Machine-learning estimates, not calculations

a cubic TiC(100)/tetragonal InGaP2(001) [zincblende (100)] junction was studied in surrogate r²SCAN+rVV10 (remark: this method failed a lab check: work of separation), where its work of interfacial separation equals 1.23 J/m².

a cubic SrMg(110)/cubic BaSnO3(100) junction was studied in surrogate r²SCAN+rVV10 (remark: this method failed a lab check: work of separation), where its work of interfacial separation equals 2.48 J/m².

Within surrogate r²SCAN+rVV10, a Nb(110) coating on ReB2(10−10) (rhenium diboride type) (remark: this method has passed no lab check, and failed one on pairs that react) is found to have a work of separation (WoS) of 5.44 J/m².

Within surrogate r²SCAN+rVV10, P63/mmc ScTe(10-10) on P-3m1 CaZn2As2(0001) (remark: this method failed a lab check: work of separation) is found to have a work of interfacial separation of 0.31 J/m².

an AgMg(110) coating on AlN(10−10) (wurtzite type) was studied in surrogate r²SCAN+rVV10 (remark: this method failed its lab check), where its work of separation (WoS) equals 1.76 J/m².

Within surrogate r²SCAN+rVV10, a tetragonal TaO2(110)/tetragonal ZrGeO4(001) junction (remark: this method failed a lab check: work of separation) is found to have a work of interfacial separation of 1.23 J/m².

a tetragonal Mo2N(001)/cubic Sc3InN(110) junction was studied in surrogate r²SCAN+rVV10, where its work of interfacial separation equals 2.57 J/m².

Within surrogate r²SCAN+rVV10, a tetragonal CuAl2(110)/cubic Pd3Sn(111) junction is found to have a work of interfacial separation of 3.11 J/m².

a cubic BN(110)/cubic NaI(100) junction was studied in surrogate r²SCAN+rVV10, where its work of interfacial separation equals 0.27 J/m².

Pnma SrCO3(001) on P63/mmc WSe2(0001) was studied in surrogate r²SCAN+rVV10, where its work of interfacial separation equals 0.33 J/m².

Sr(111) on VB(111) (CrB structure) was studied in surrogate r²SCAN+rVV10 (remark: this method has passed no lab check, and failed one on pairs that react), where its work of separation (WoS) equals 2.06 J/m².

Within surrogate r²SCAN+rVV10, an orthorhombic NiSi(111)/cubic Cs2ZrCl6(110) junction (remark: this method failed a lab check: work of separation) is found to have a work of interfacial separation of 0.41 J/m².

an orthorhombic AlGaN2(010) [wurtzite (10-10)]/orthorhombic BaCO3(001) junction was studied in surrogate r²SCAN+rVV10, where its work of interfacial separation equals 1 J/m².

Cmcm YGe(010) on Pnma Fe3C(010) was studied in surrogate r²SCAN+rVV10, where its work of interfacial separation equals 3.24 J/m².

Within surrogate r²SCAN+rVV10, an orthorhombic RbO(011)/orthorhombic FeP2(001) junction is found to have a work of interfacial separation of 0.46 J/m².

a hexagonal LiPd(10-10)/rhombohedral NaRhO2(10-14) junction was studied in surrogate r²SCAN+rVV10 (remark: this method failed a lab check: work of separation), where its work of interfacial separation equals 1.74 J/m².